These calculated values have been blurred a little, so none is exact

1. Hf0.5Zr0.5O2 in hafnia's polar orthorhombic form, with Hf and Zr in alternate (001) planes, 1NN complex of the Ta_Hf substitutional defect with O at an interstitial site: approximate HSE06 binding energy (positive if they attract) (Ta_Hf(+1) + O_i(-2) → Ta_Hf–O_i(-1)) 0.11 eV
2. wurtzite GaN, Mg_Ga substitutional defect immediately neighbouring Li on the Ga sublattice: approximate HSE06 (remark: the host may rearrange around Li_Ga–Mg_Ga(+1)) reaction energy gain for Li_Ga(+1) + Mg_Ga(0) → Li_Ga–Mg_Ga(+1) 1.26 eV
3. monoclinic HfO2 [P21/c], one S atom in place of a host O atom and Si on the Hf sublattice on neighbouring sites: approximate HSE06 (remark: some electrons of S_O–Si_Hf(-2) may be the host's own; some electrons of Si_Hf(-2) may be the host's own; a level of S_O–Si_Hf may be missing) energy lowering upon pairing, S_O(0) + Si_Hf(-2) → S_O–Si_Hf(-2) 0.96 eV
4. ZrSiO4 [I41/amd], complex of F at an O site and Y replacing a Zr atom: approximate HSE06 binding energy for all-neutral constituents 6.32 eV